These calculated values have been blurred a little, so none is exact

Crystal  System  Theory  Remark  -1/-2 charge-state transition energy above the VBM [eV]
silicon  P-on-Si substitution as a nearest neighbour of one Au atom in place of a host Si atom  approximate HSE06  at or just beyond a band edge in HSE06  1.63